Rough figures, taken from calculations and perturbed at random

{"formula": "monoclinic HfO2", "sg": "P21/c", "case": "nearest-neighbor pair of an O_i interstitial and an O interstitial", "xc": "approximate HSE06", "remark": "O_i–O_i(0) is lower with its parts further apart", "transition level below conduction band (0/-2) [eV]": 3.14}
{"formula": "wurtzite GaN", "sg": "P63mc", "case": "complex of C replacing a N atom and a V_Ga vacancy", "xc": "approximate HSE06", "remark": "C_N–v_Ga(+4) can rearrange into a lower defect; C_N–v_Ga(+2) can rearrange into a lower defect; C_N–v_Ga can rearrange into a lower defect", "distance of the +4/+2 level below the conduction band [eV]": 2.48}
{"formula": "4H-SiC", "sg": "P63mc", "case": "B_Si-V_Si pair", "xc": "approximate HSE06", "remark": "B_Si–v_Si(-4) may not be converged; B_Si–v_Si can rearrange into a lower defect", "-3/-4 thermodynamic level below the CBM [eV]": -0.28}
{"formula": "monoclinic Ga2O3", "case": "complex of substitutional Be on the Ga site and a single C atom replacing O at nearest-neighbour separation", "xc": "approximate HSE06", "remark": "Be_Ga–C_O(+5) has rearranged away from the named sites; Be_Ga–C_O(+5) may not be converged", "ε(+5/+3) measured down from the conduction band edge [eV]": 1.8}
{"formula": "C-type Y2O3", "case": "nearest-neighbour pair of Zr on the Y sublattice and substitutional Zr on the Y site", "xc": "approximate HSE06", "-1/-2 level below the conduction band minimum [eV]": 0.53}
{"formula": "C", "sg": "Fd-3m", "case": "Be replacing a C atom next to a Be atom occupying a C site", "xc": "approximate HSE06", "ε(+1/0) measured down from the conduction band edge [eV]": 5.45}
{"formula": "HfZrO4", "sg": "Pc", "case": "F on O's site next to N on O's site, an ordered alloy", "xc": "approximate HSE06", "+4/+2 level below the conduction band minimum [eV]": 4.06}
{"formula": "theta-Al2O3", "case": "complex of Hf substituting for Al and Hf substituting for Al", "xc": "approximate HSE06", "transition level below conduction band (+1/0) [eV]": 1.21}
{"formula": "monoclinic ZrO2", "case": "nearest-neighbour pair of substitutional Ti on the Zr site and substitutional Ge on the Zr site", "xc": "approximate HSE06", "remark": "the host may rearrange around Ge_Zr–Ti_Zr(+2)", "transition level below conduction band (+2/+1) [eV]": 4.89}